| Compound | Symmetry | Theory | Result |
|---|---|---|---|
| Mg4ZnMoPtN3 | P31m | ML-r2SCAN | DOS at EF 0.185 per eV per atom |
| Na2PoO3 | Cmme | ML-r²SCAN+rVV10 shifted to the HSE06 gap | long-wavelength index of refraction 1.90 |